Machine-learning estimates for materials that may not exist (not simulated directly):

a two-layer Nb$_4$Co$_2$PdS$_{12}$ slab was studied in ML-r2SCAN+rVV10 (remark: this method failed a lab check), where its work of adhesion equals 0.35 J/m^2. Within ML-r2SCAN+rVV10, bilayer MnP2S7 (remark: this method failed a lab check) is found to have a work of adhesion of 0.24 J/m^2. Within ML-r2SCAN+rVV10, bilayer TiTeS (remark: this method failed a lab check) is found to have a work of adhesion of 0.32 J/m^2. a two-layer RhNiTe$_4$ slab was studied in ML-r2SCAN+rVV10 (remark: this method failed a lab check), where its work of adhesion equals 0.74 J/m^2. a two-layer NbOBi$_2$ slab was studied in ML-r2SCAN+rVV10 (remark: this method failed a lab check), where its work of adhesion equals 0.38 J/m^2. a two-layer WS$_2$ slab was studied in ML-r2SCAN+rVV10 (remark: this method failed a lab check), where its work of adhesion equals 0.34 J/m^2. Within ML-r2SCAN+rVV10, a two-layer NbOF$_3$ slab (remark: this method failed a lab check) is found to have a work of adhesion of 0.34 J/m^2. Within ML-r2SCAN+rVV10, bilayer Bi2S3 (remark: this method failed a lab check) is found to have a work of adhesion of 0.27 J/m^2. Within ML-r2SCAN+rVV10, a two-layer CrSe$_2$ slab (remark: this method failed a lab check) is found to have a work of adhesion of 0.44 J/m^2. Within ML-r2SCAN+rVV10, bilayer CrOBr (remark: this method failed a lab check) is found to have a work of adhesion of 0.25 J/m^2. Within ML-r2SCAN+rVV10, bilayer La2BiTe2 (remark: this method failed a lab check) is found to have a work of adhesion of 0.31 J/m^2. Within ML-r2SCAN+rVV10, a two-layer AgI slab (remark: this method failed a lab check) is found to have a work of adhesion of 0.24 J/m^2.